Machine-learning estimates, not calculations

Q: What does ML-r2SCAN+rVV10 give for Ba4Ta2O9 (0001) on top of hexagonal GaN (10-10)?
A: The W_sep is 0.94 J/m².

Task: estimate the ML-r2SCAN+rVV10 result for Te (10-10) on top of TiO2 (110) [P42/mnm].
Answer: W_sep 0.26 J/m²

Task: estimate the ML-r2SCAN+rVV10 result for Pm-3m TmIn3(100) on F-43m AlSb(110) (remark: this method failed a lab check: work of separation).
Answer: W_sep 1.25 J/m²

Q: What does ML-r2SCAN+rVV10 give for BaZrO3 (110) on top of Ag2SeO4 (011)?
A: The W_sep is 1.48 J/m².

Task: estimate the ML-r2SCAN+rVV10 result for VB (111) with a La (111) overlayer (remark: this method has passed no lab check, and failed one on pairs that react).
Answer: W_sep 3.01 J/m²

Q: What does ML-r2SCAN+rVV10 give for MgWO4 (−111) with a RuAl (110) overlayer (remark: this method failed a lab check: a work of adhesion's change between two substrates)?
A: The W_sep is 1.24 J/m².

Q: What does ML-r2SCAN+rVV10 give for Pm-3m NdHg(110) on P63/mmc Ta2GaC(0001)?
A: The W_sep is 3 J/m².

Task: estimate the ML-r2SCAN+rVV10 result for Sc2S3 (001) on top of SrO2 (001).
Answer: W_sep 0.69 J/m²

Task: estimate the ML-r2SCAN+rVV10 result for LiZnN (110) on top of GaSb (110).
Answer: W_sep 0.95 J/m²

Q: What does ML-r2SCAN+rVV10 give for Si-terminated V3Si (111) with a Ta (110) overlayer (remark: this method has passed no lab check, and failed one on pairs that react)?
A: The W_sep is 4.66 J/m².

Q: What does ML-r2SCAN+rVV10 give for PdCu3 (100) on top of La3TaO7 (001) (remark: this method failed a lab check: work of separation)?
A: The W_sep is 1.13 J/m².

Q: What does ML-r2SCAN+rVV10 give for PtGe2 (101) on top of BaHCl (001) (remark: this method failed a lab check: work of separation)?
A: The W_sep is 0.58 J/m².

Task: estimate the ML-r2SCAN+rVV10 result for Fd-3m LaPt2(111) on Fd-3m ZrW2(111).
Answer: W_sep 4.65 J/m²

Q: What does ML-r2SCAN+rVV10 give for GeSe (001) on top of BiOF (001)?
A: The W_sep is 0.19 J/m².

Task: estimate the ML-r2SCAN+rVV10 result for SrS (100) on top of CaWO4 (001).
Answer: W_sep 0.44 J/m²

Q: What does ML-r2SCAN+rVV10 give for Hf3AlN (010) on top of Ni3P (101)?
A: The W_sep is 4.71 J/m².

Q: What does ML-r2SCAN+rVV10 give for LaPt2 (100) on top of TiH2 (101)?
A: The W_sep is 2.17 J/m².

Task: estimate the ML-r2SCAN+rVV10 result for Zr (0001) on top of B13C2 (0001).
Answer: W_sep 5.02 J/m²

Q: What does ML-r2SCAN+rVV10 give for YMg (110) on top of rhombohedral Al2O3 (11-23) (remark: this method failed a lab check: work of separation)?
A: The W_sep is 1.94 J/m².

Task: estimate the ML-r2SCAN+rVV10 result for TiB2 (0001) on top of W2B (211).
Answer: W_sep 6 J/m²

Q: What does ML-r2SCAN+rVV10 give for Si (111) on top of CuPN2 (100)?
A: The W_sep is 2.35 J/m².

Task: estimate the ML-r2SCAN+rVV10 result for Mn2Au (110) on top of Co2B (110).
Answer: W_sep 3.38 J/m²

Q: What does ML-r2SCAN+rVV10 give for TiAl3 (101) on top of ZrSi2 (001)?
A: The W_sep is 2.95 J/m².

Task: estimate the ML-r2SCAN+rVV10 result for HgCdTe2 (100) [zincblende (110)] on top of CuAlS2 (110).
Answer: W_sep 0.34 J/m²

Q: What does ML-r2SCAN+rVV10 give for CoB (210) on top of LaSn3 (110)?
A: The W_sep is 2.27 J/m².

Q: What does ML-r2SCAN+rVV10 give for MoC (10−11) with a TiN (001) overlayer (remark: this method has passed no lab check, and failed one on pairs that react)?
A: The W_sep is 2.37 J/m².

Q: What does ML-r2SCAN+rVV10 give for TbMg (100) on top of Ru5Si3 (110)?
A: The W_sep is 3.92 J/m².

Q: What does ML-r2SCAN+rVV10 give for P-3m1 CaZn2P2(0001) on C2/m Y2Si2O7(110)?
A: The W_sep is 0.98 J/m².

Task: estimate the ML-r2SCAN+rVV10 result for P-3m1 BaMg2P2(0001) on I4/mcm KInTe2(100).
Answer: W_sep 0.41 J/m²

Q: What does ML-r2SCAN+rVV10 give for trigonal Si3N4 (10-10) on top of ZnSnF6 (01-12)?
A: The W_sep is 1.29 J/m².

Q: What does ML-r2SCAN+rVV10 give for LiTl (110) on top of ScAlN2 (010) [wurtzite (10-10)] (remark: this method failed a lab check: work of separation)?
A: The W_sep is 1.9 J/m².

Task: estimate the ML-r2SCAN+rVV10 result for NiSb2 (101) on top of Mo3B2 (100).
Answer: W_sep 3.09 J/m²